ML-r2SCAN+rVV10 predicts that the RuO2(100) (P42/mnm)/Co2MnSi(111) (Fm-3m) interface (remark: this method failed a lab check) has a W_sep of 3.60 J m-2.

ML-r2SCAN+rVV10 with HSE06 band edges gives 1L-ZrSe2/HfN(100) (remark: this method failed a lab check) an E_c − E_F at the interface of 0.21 eV.

ML-r2SCAN+rVV10 with HSE06 band edges predicts that Se_{i} in MgCd4Se5 (I-4) (in the growth limit that most favours this defect) (remark: further charges may be stable) has a defect formation energy at mid-gap of 1.63 eV.

ML-r2SCAN+rVV10 with HSE06 band edges gives a NbIr3(100) (Pm-3m)/GaP(110) (F-43m) stack (remark: this method failed a lab check) an E_c − E_F at the interface of 1.16 eV.

ML-HSE06 hybrid DFT gives NaSbTeSe3O12 (R3) a predicted band gap E_g of 3.12 eV.

ML-r2SCAN+rVV10 predicts that rubidium copper trichloride (C2/c) (temp. 300 K) has an isotopically pure κ_ph of 0.60 W/(m K).

ML-HSE06 hybrid DFT predicts that BaTi2SnO6 (Pmn21) has an E_form of -2.79 eV atom⁻¹.

ML-r2SCAN meta-GGA gives amorphous Zn53Sn37Ga10 oxide (remark: a learned potential made the glass) an ε_s of 14.2.